Machine-learning estimates, not calculations

{"formula": "ferroelectric orthorhombic HfO2", "case": "(Zr_Hf + Ni_Hf) complex", "xc": "ML-estimated HSE", "pairing energy (Ni_Hf³⁻ + Zr_Hf⁰ → (Ni_Hf–Zr_Hf)³⁻, > 0 is attractive) [eV]": 0.12}